Learned estimates of DFT results for real and hypothetical materials:

Q: What does ML-r2SCAN meta-GGA give for the (100) surface of La3CuO5 (Pnma) (from the bulk band edges)?
A: The ionisation energy is 4.1 eV.

Task: estimate the ML-r²SCAN+rVV10 result for the (130) surface of BaYCuTe2S (Cmcm) (from the bulk band edges).
Answer: ionisation energy 4.1 eV

Task: estimate the ML-HSE06 hybrid DFT result for the (010) surface of BaSr3O4 (Cmmm) (from the bulk band edges).
Answer: ionisation energy 4.2 eV

Q: What does ML-r2SCAN meta-GGA give for a N1 O9 Sr1 W2(010) slab (Cmc2₁, no. 36) (from the bulk band edges)?
A: The ionisation energy is 6.8 eV.

Q: What does ML-r2SCAN meta-GGA give for the (001) surface of Ca3Ga2O6 (I4/mmm) (from the bulk band edges)?
A: The ionisation energy is 4.9 eV.

Task: estimate the ML-r2SCAN meta-GGA result for a Bi3 Nb1 O7(001) slab (P1̄, no. 2) (from the bulk band edges).
Answer: ionisation energy 5.9 eV

Q: What does ML-r²SCAN+rVV10 give for a F6 Se1 Zn1(112̄0) slab (R3̄, no. 148) (from the bulk band edges)?
A: The ionisation energy is 8.0 eV.

Task: estimate the ML-r2SCAN meta-GGA result for an Al1 As1 O5 Pb1(001) slab (C2/m, no. 12) (from the bulk band edges).
Answer: ionisation energy 6.8 eV